ML estimates for real and hypothetical materials (not first-principles results)

## CaZrF6 (space group Cmme)
ML-DD-r2SCANH results
estimated VBM–CBM gap: 11.20 eV

## tetragonal Ba2ZrTiN4 (space group P4/nmm, no. 129)
ML-HSEsol results
estimated VBM–CBM gap: 1.79 eV

## orthorhombic SrSmAl3O7 (space group Cmm2, no. 35)
ML-HSE06 hybrid DFT results
remark: 4f levels left out
estimated VBM–CBM gap: 6.02 eV

## Li2BiAsSeS3 (space group R3m)
ML-HSE06 hybrid DFT results
estimated VBM–CBM gap: 1.46 eV

## monoclinic Zn17RhMo18N36 (space group C2/m, no. 12)
ML-HSE06 hybrid DFT results
estimated VBM–CBM gap: 0.34 eV

## cubic Al3N2 (space group I-43d, no. 220)
ML-HSE06 hybrid DFT results
estimated VBM–CBM gap: 0.00 eV

## tetragonal BeNiO2 (space group P4_2/mmc, no. 131)
ML-HSE06 hybrid DFT results
estimated VBM–CBM gap: 3.50 eV

## orthorhombic InI2 (space group Pnna, no. 52)
ML-HSE06 hybrid DFT results
estimated VBM–CBM gap: 2.39 eV

## monoclinic Mg9Co3B4Se12S6 (space group C2/c, no. 15)
ML-HSE06 hybrid DFT results
estimated VBM–CBM gap: 2.26 eV

## LaY7In16Sn7Pd32Au (space group R-3m)
ML-HSE06 hybrid DFT results
estimated VBM–CBM gap: 0.00 eV

## Mg3Ga2Si6O18 (space group P21)
ML-HSE06 hybrid DFT results
estimated VBM–CBM gap: 6.16 eV

## monoclinic RbPuBr6 (space group C2/m, no. 12)
ML-G0W0 with spin-orbit coupling results
estimated VBM–CBM gap: 2.10 eV